# Values estimated by a neural network for materials that may not exist (not first-principles results)

With ML-r2SCAN, we obtain for orthorhombic germanium(II) selenide (P2₁2₁2₁) a density of states effective mass of holes of 1.5 m₀.
Calculations on tetragonal Li₄TeS (P4/mmm) with ML-r2SCAN yield a density of states effective mass of holes of 2.0 m₀.